1. potassium phosphinate (C2/c): ML-GW (G₀W₀@r2SCAN) predicted bandgap energy 8.95 eV
2. Rb₄PtO₄ (P1̄): ML-HSE06 predicted bandgap energy 1.52 eV
3. Ba₆SmMn₁₆Pd₃O₃₃ (Pmmm): ML-HSE06 (remark: 4f levels left out) predicted bandgap energy 0.31 eV
4. LaAgTeS (Cmcm): ML-HSE06 predicted bandgap energy 1.28 eV
5. Be2Al2Te2S3 (P-3m1): an ML model of an optimally tuned hybrid with spin-orbit coupling predicted bandgap energy 3.18 eV
6. Y₃Si₃Hg₂P₃Br₁₆ (Cc): ML-HSE06 predicted bandgap energy 2.98 eV
7. NaSnBi2 (P4/mmm): ML-HSE06 predicted bandgap energy 0.00 eV
8. Mg₈GeSi₂As₂Se₇ (Pmm2): ML-HSE06 predicted bandgap energy 0.94 eV